formula	theory	remark	barrier height ΦBn [eV]
V3B2 contact to SiGe(100)	ML-r2SCAN with HSE06 band edges	this method failed a lab check	0.62
Pd3Pb contact to InGaP2(110)	ML-r2SCAN with HSE06 band edges	this method failed a lab check	0.92
V2C contact to InGaP2(001)	ML-r2SCAN with HSE06 band edges	this method failed a lab check	0.75
Ni2B contact to CdS(0001)	ML-r2SCAN with HSE06 band edges	this method failed a lab check	0.21
IrSn contact to Si(111), with Sb segregation	ML-r2SCAN with HSE06 band edges	this method failed a lab check	0.51
NbO contact to AlAs(001)	ML-r2SCAN with HSE06 band edges	this method failed a lab check	1.07
NiSb contact to c-BN(110)	ML-r2SCAN with HSE06 band edges	this method failed a lab check	2.79
TaPt3 on β-Ga2O3(010)	ML-r2SCAN with HSE06 band edges	this method failed a lab check	0.54
Ti3Au contact to ZnO(0001)	ML-r2SCAN with HSE06 band edges	this method failed a lab check	-0.67
ZrGa2 contact to SiGe(110)	ML-r2SCAN with HSE06 band edges	this method failed a lab check	0.52
Ti3Pd5 contact to Cd2SeTe(110)	ML-r2SCAN with HSE06 band edges	this method failed a lab check	-0.23
Ni2Ga3 on 4H-SiC(0001)	ML-r2SCAN with HSE06 band edges	this method failed a lab check	1.30